Estimated by a model fitted to DFT

I4/mmm ZrAl₃ (101)/R3̄m RbHoS₂ (101̄4)
functional: ML-predicted r²SCAN+rVV10
remark: this method failed a lab check: work of separation
W_sep: 1.05 J m⁻²

I4/mcm W₅Si₃ (110)/I4₁/a CaMoO₄ (112)
functional: ML-predicted r²SCAN+rVV10
remark: this method failed a lab check: work of separation
W_sep: 1.3 J m⁻²

Pnma NiSi(001) on Cmcm Hf3AlN(021)
functional: ML-predicted r²SCAN+rVV10
W_sep: 4.26 J m⁻²

P4₂/mnm IrO₂ (100)/P3₁21 BiPO₄ (101̄0)
functional: ML-predicted r²SCAN+rVV10
remark: this method failed a lab check: work of separation
W_sep: 1.54 J m⁻²

P6₃/mmc Mg (0001)/P4₂/mnm TiO₂ (101)
functional: ML-predicted r²SCAN+rVV10
remark: this method failed a lab check: work of separation
W_sep: 1.45 J m⁻²

C2/m SrBi₂O₄ (100)/P4₂/nmc ZrO₂ (001)
functional: ML-predicted r²SCAN+rVV10
W_sep: 0.51 J m⁻²

Fm3̄m Ca (100)/P6₃mc PbI₂ (0001) [4H polytype]
functional: ML-predicted r²SCAN+rVV10
remark: this method failed a lab check: work of separation
W_sep: 1.07 J m⁻²

Fm3̄m TbTe (100)/Immm Na₂PtO₂ (011)
functional: ML-predicted r²SCAN+rVV10
remark: this method failed a lab check: work of separation
W_sep: 0.53 J m⁻²

P63/mmc Pr(0001) on Pnma Cr3C2(001)
functional: ML-predicted r²SCAN+rVV10
W_sep: 3.29 J m⁻²

P-31c Ti6O(10-10) on I41/amd TiO2(101)
functional: ML-predicted r²SCAN+rVV10
remark: this method failed a lab check: work of separation
W_sep: 3.16 J m⁻²

Pm3̄m ErMg (100)/P2₁/m HfSe₃ (101)
functional: ML-predicted r²SCAN+rVV10
remark: this method failed a lab check: work of separation
W_sep: 3.59 J m⁻²

Pm3̄m SrTl (111)/Fm3̄m Ni (100)
functional: ML-predicted r²SCAN+rVV10
W_sep: 2.44 J m⁻²